Estimated by a model fitted to DFT

- monoclinic ScTaO4(110) on top of cubic CdSe(110): estimated r2SCAN+rVV10 interfacial work of separation 0.46 J/m^2
- P-43m Cu3VS4(100) on P4/nmm WO3(001): estimated r2SCAN+rVV10 interfacial work of separation 0.54 J/m^2
- Fm-3m TiN(100) on Pm-3m VRh3(100): estimated r2SCAN+rVV10 interfacial work of separation 3.01 J/m^2
- orthorhombic PdGe(011) on top of rhombohedral Ni3S2(10-11): estimated r2SCAN+rVV10 interfacial work of separation 1.34 J/m^2
- Rh(111) on TiC(110) (rock salt structure): estimated r2SCAN+rVV10 (remark: this method has passed no lab check, and failed one on pairs that react) interfacial work of separation 5.11 J/m^2
- P42/mnm V8N(100) on P4/mmm CuAu(101): estimated r2SCAN+rVV10 interfacial work of separation 4.27 J/m^2
- hexagonal NiSb(0001) on top of cubic SrCl2(110): estimated r2SCAN+rVV10 (remark: this method failed a lab check: work of separation) interfacial work of separation 1.03 J/m^2
- P-6m2 ZrTe(10-10) on P-3m1 Ag2F(10-10): estimated r2SCAN+rVV10 interfacial work of separation 0.74 J/m^2
- Imm2 Cu2GeTe3(010) on Im-3m Fe(110): estimated r2SCAN+rVV10 interfacial work of separation 1.85 J/m^2
- hexagonal MoN(11-20) on top of tetragonal TaO2(100): estimated r2SCAN+rVV10 interfacial work of separation 2.62 J/m^2
- cubic ScB12(100) on top of tetragonal FePt(001): estimated r2SCAN+rVV10 interfacial work of separation 5.13 J/m^2
- Pnma Pt2Ge3(001) on Pnma PdSi(101): estimated r2SCAN+rVV10 interfacial work of separation 2.15 J/m^2
- Fm-3m CaF2(111) on P-3m1 ThCu2P2(0001): estimated r2SCAN+rVV10 interfacial work of separation 0.88 J/m^2
- cubic LaSe(100) on top of tetragonal Ti5Si4(001): estimated r2SCAN+rVV10 interfacial work of separation 1.63 J/m^2
- V-ended A15-structured V3Si(111) covered by AgMg(110): estimated r2SCAN+rVV10 (remark: this method has passed no lab check, and failed one on pairs that react) interfacial work of separation 2.52 J/m^2
- Fm-3m Au(100) on I41/amd Mo2N(001): estimated r2SCAN+rVV10 interfacial work of separation 2.96 J/m^2
- P4/mmm CuAu(110) on Pnma SrGd2O4(100): estimated r2SCAN+rVV10 (remark: this method failed a lab check: work of separation) interfacial work of separation 0.74 J/m^2
- Sr-ended orthorhombic perovskite-structured SrHfO3(010) covered by Co(0001): estimated r2SCAN+rVV10 (remark: this method failed a lab check: a work of adhesion's change between two substrates) interfacial work of separation 1.27 J/m^2
- rock-salt ThP(100) on top of cubic SrMg(110): estimated r2SCAN+rVV10 interfacial work of separation 1.15 J/m^2
- orthorhombic CaAg(111) on top of cubic FeCo(110): estimated r2SCAN+rVV10 interfacial work of separation 2.42 J/m^2
- tugarinovite-structured MoO2(010) covered by Bi(0001): estimated r2SCAN+rVV10 (remark: this method has passed no lab check, and failed one on pairs that react) interfacial work of separation 0.44 J/m^2
- P-3m1 Sc2C(0001) on P63/mmc ZrNi3(10-10): estimated r2SCAN+rVV10 interfacial work of separation 3.73 J/m^2
- hexagonal Ru(0001) on top of orthorhombic Sr3GeO(100): estimated r2SCAN+rVV10 (remark: this method failed a lab check: work of separation) interfacial work of separation 1.82 J/m^2
- Fm-3m Ag(100) on Pm-3m Ca3PN(100): estimated r2SCAN+rVV10 (remark: this method failed a lab check: work of separation) interfacial work of separation 1.08 J/m^2
- hexagonal Pt2Ge(11-21) on top of monoclinic Pt3Si(11-1): estimated r2SCAN+rVV10 interfacial work of separation 2.94 J/m^2
- Fd-3m LaNi2(110) on Fm-3m Ag(110): estimated r2SCAN+rVV10 interfacial work of separation 2.21 J/m^2
- cubic Ag2O(100) on top of CaFe2O4-type SrY2O4(001): estimated r2SCAN+rVV10 interfacial work of separation 1.42 J/m^2
- W-ended CuAl2-structured W2B(001) covered by Au(001): estimated r2SCAN+rVV10 (remark: this method has passed no lab check, and failed one on pairs that react) interfacial work of separation 4.05 J/m^2
- D022 NbGa3(112) on top of monoclinic Sr2B2O5(001): estimated r2SCAN+rVV10 (remark: this method failed a lab check: work of separation) interfacial work of separation 0.92 J/m^2
- cubic PtSn2(110) on top of orthorhombic YBO3(100): estimated r2SCAN+rVV10 (remark: this method failed a lab check: work of separation) interfacial work of separation 0.88 J/m^2
- fcc Cu(100) on top of WC-type ZrTe(10-11): estimated r2SCAN+rVV10 interfacial work of separation 2.48 J/m^2
- fcc Co(111) on top of tetragonal MgF2(110): estimated r2SCAN+rVV10 (remark: this method failed a lab check: work of separation) interfacial work of separation 0.61 J/m^2